Q: What does ML-HSE06 give for calcium borohydride borate in Cmc2_1, no. 36?
A: The estimated band gap is 6.20 eV.

Q: What does ML-r2SCAN+rVV10 with HSE06 band edges give for the monoclinic tungsten trioxide-structured WO3 (010)/Ta (110) interface?
A: The electron barrier is -0.17 eV.